Within ML-DFT-r2SCAN, ScGaFeSi$_{2}$Ge$_{2}$ [Pmm2] is found to have a free-carrier plasma frequency of 3.3 eV.